Estimated by a model fitted to DFT

| Compound | Case | Method | Binding energy of the +1 complex [eV] |
|---|---|---|---|
| α-Al2O3 | Y_Al-Fe_i complex | ML-predicted HSE06 | 0.25 |